formula & theory & result \\
\hline
Sr$_{3}$P$_{4}$(100) deposited on SrS(100) & ML-r2SCAN+rVV10 with HSE06 band edges & CBO (Sr$_{3}$P$_{4}$ − SrS) -0.5 eV \\
Mg$_{3}$Nb$_{6}$O$_{11}$(11$\bar{2}$0) deposited on InPS$_{4}$(100) & ML-r2SCAN+rVV10 with HSE06 band edges & CBO (Mg$_{3}$Nb$_{6}$O$_{11}$ − InPS$_{4}$) -0.7 eV \\
monoclinic Ga$_{2}$O$_{3}$(100) deposited on BeS(110) & ML-r2SCAN+rVV10 with HSE06 band edges & CBO (Ga$_{2}$O$_{3}$ − BeS) -1.7 eV \\
AlInP$_{2}$(001) [zincblende (100)] deposited on Bi$_{2}$GeO$_{5}$(100) & ML-r2SCAN+rVV10 with HSE06 band edges & CBO (AlInP$_{2}$ − Bi$_{2}$GeO$_{5}$) 0.8 eV \\
InS(100) deposited on monoclinic HfO$_{2}$(11$\bar{1}$) & ML-r2SCAN+rVV10 with HSE06 band edges & CBO (InS − HfO$_{2}$) -2.5 eV \\
Lu$_{2}$O$_{3}$(110) deposited on BiScO$_{3}$(010) & ML-r2SCAN+rVV10 with HSE06 band edges & CBO (Lu$_{2}$O$_{3}$ − BiScO$_{3}$) 1.8 eV \\
MgWO$_{4}$(010) deposited on AgInS$_{2}$(110) & ML-r2SCAN+rVV10 with HSE06 band edges & CBO (MgWO$_{4}$ − AgInS$_{2}$) 1.1 eV \\
CsO(010) deposited on GeS(001) & ML-r2SCAN+rVV10 with HSE06 band edges & CBO (CsO − GeS) 2.0 eV \\
BaZrO$_{3}$(100) deposited on RbF(100), coincidence cell 2 & ML-r2SCAN+rVV10 with HSE06 band edges & CBO (BaZrO$_{3}$ − RbF) -0.2 eV \\
F-43m CdSe(110) on Fm-3m SrO(100) & ML-r2SCAN+rVV10 with HSE06 band edges & CBO (CdSe − SrO) -2.8 eV \\
GeAsSe(001) deposited on Mg$_{2}$Sn(110), coincidence cell 2 & ML-r2SCAN+rVV10 with HSE06 band edges & CBO (GeAsSe − Mg$_{2}$Sn) 0.6 eV \\
Fm-3m MgSe(100) on Fd-3m C(100) & ML-r2SCAN+rVV10 with HSE06 band edges & CBO (MgSe − C) -3.4 eV \\